Properties predicted by machine learning for materials that may not exist.

amorphous Sn54Zn24Ge22 oxide
functional: ML-r2SCAN+rVV10
remark: a learned potential made the glass
elastic modulus: 108 GPa

a-Ge₃₀.₃Zr₃O₆₆.₇
functional: ML-r2SCAN+rVV10
remark: a learned potential made the glass
elastic modulus: 47 GPa

a-La–Hf–O–N (42.6 at.% La, 1.8 at.% Hf, 31.7 at.% O and 23.9 at.% N)
functional: ML-r2SCAN+rVV10
remark: a learned potential made the glass
elastic modulus: 67 GPa

a-Sn₃₀.₁Mg₄.₉O₆₅
functional: ML-r2SCAN+rVV10
remark: a learned potential made the glass
elastic modulus: 129 GPa

a-GeAsSbTe (atomic ratio Ge:As:Sb:Te = 27:12:12:49)
functional: ML-r2SCAN+rVV10
remark: a learned potential made the glass
elastic modulus: 25 GPa

a-Si₂₀.₈P₁₀.₇O₆₈.₅
functional: ML-r2SCAN+rVV10
remark: a learned potential made the glass
elastic modulus: 60 GPa

a-LaSiN (atomic ratio La:Si:N = 36:21:43, 2.841 g/cm3)
functional: ML-r2SCAN+rVV10
remark: a learned potential made the glass
elastic modulus: 114 GPa

a-GeAsSe (atomic ratio Ge:As:Se = 18:16:66)
functional: ML-r2SCAN+rVV10
remark: a learned potential made the glass
elastic modulus: 14 GPa